Estimates, from a fitted model

Quick answer: Ca1 Mn1 O5 Tb2 has a room-temperature ML-estimated forbidden gap of 4.1 eV.